{"formula": "YCoB2O6", "sg": "R-3", "xc": "ML-r2SCAN+U+rVV10", "me* [m_0]": 3.3}
{"formula": "Cr", "sg": "Im-3m", "case": "dilute Ru solute", "xc": "ML-r²SCAN", "solution energy relative to the elemental solute [eV]": 0.41}
{"formula": "Zn5Ge3(11-20) surface", "sg": "R-3m, #166", "xc": "ML-r²SCAN", "surface energy σ [J/m2]": 0.57}
{"formula": "InAs0.3125P0.6875/Al0.375Ga0.625Sb heterojunction grown on InAs(001)", "xc": "ML-HSE06 + SOC", "remark": "this method failed a lab check", "electron barrier from the first layer into the second layer [eV]": 0.94}
{"formula": "LaTiSi2", "sg": "Cmcm", "xc": "ML-r²SCAN", "predicted bandgap energy [eV]": 0.00}
{"formula": "Pb(BrO3)2", "sg": "Cc, #9", "xc": "ML-r²SCAN", "high-frequency dielectric constant": 3.61}
{"formula": "Sn3Ge4S", "sg": "I4/mcm, #140", "xc": "ML-r2SCAN+rVV10", "incompressibility [GPa]": 56}
{"formula": "CoC4", "sg": "Pmmm, #47", "case": "Co vacancy hopping, path: the easiest", "xc": "ML-r2SCAN on a learned potential's paths", "migration barrier [eV]": 1.78}
{"formula": "La4PtTe2Se", "sg": "I-42d, #122", "xc": "ML-HSE", "predicted bandgap energy [eV]": 0.00}
{"formula": "SrCaMn2O6", "sg": "Cmmm, #65", "xc": "ML-HSE", "predicted bandgap energy [eV]": 1.91}
{"formula": "La3BaO(101) surface", "sg": "Imma, #74", "xc": "ML-r²SCAN", "r2SCAN-calculated sulfur adsorption energy ΔE_S [eV]": -3.79}
{"formula": "Ba4Al2TiTeO12", "sg": "R-3m", "xc": "ML-HSEsol", "predicted bandgap energy [eV]": 3.64}
{"formula": "Ba2SiGeP2N2", "sg": "C2/c, #15", "xc": "ML-HSE", "high-frequency dielectric constant": 6.30}
{"formula": "R-3m GeSb2Te4(0001) on P42/mnm SnO2(101)", "xc": "ML-r2SCAN+rVV10", "remark": "this method failed a lab check", "work of separation [J/m2]": 0.43}
{"formula": "cubic TiN(100)/ilmenite-type CaSnO3(10-14)", "xc": "ML-r2SCAN+rVV10 with HSE06 band edges", "remark": "this method failed a lab check", "Schottky barrier Φn [eV]": 0.48}
{"formula": "Sc2Pt3In2", "sg": "C2/m, #12", "xc": "ML-r²SCAN", "incompressibility [GPa]": 123}
{"formula": "Ti3Pt7", "sg": "C2/m, #12", "xc": "ML-r²SCAN", "intraband plasma frequency [eV]": 2.37}
{"formula": "interface between Hf0.9Mg0.1O1.9 and GaAs", "xc": "ML-r2SCAN with hybrid band edges", "remark": "a learned potential made the glass; this method failed a lab check", "conduction band offset (barrier for electrons) [eV]": 2.13}
{"formula": "BaYI5(111) surface", "sg": "C2/c, #15", "xc": "ML-r²SCAN", "surface energy σ [J/m2]": 0.12}
{"formula": "K2UGeO6", "sg": "P42/m, #84", "case": "v_U (q = 0), U-rich", "xc": "ML-r²SCAN", "defect formation enthalpy ΔHf [eV]": 15.53}
{"formula": "Ba8RhPd2", "sg": "C2/m", "case": "(20-1) surface", "xc": "ML-RPBE", "RPBE adsorption energy of H [eV]": -0.45}
{"formula": "a-SiO2/a-HfO2 (oxide layer: 75% Rb + 25% Ho)", "xc": "ML-r²SCAN", "remark": "a learned potential made the glass; this method failed a lab check; the HfO2 is largely crystalline", "ΔVT [V]": -1.709}
{"formula": "orthorhombic Cd2GeAs4(100)/tetragonal SrWO4(112)", "xc": "ML-r2SCAN+rVV10 with HSE06 band edges", "hole barrier from the film into the substrate [eV]": 3.83}
{"formula": "YSn3 contact to β-Ga2O3(001)", "xc": "ML-r2SCAN with HSE06 band edges", "remark": "this method failed a lab check", "Schottky barrier Φn [eV]": 0.10}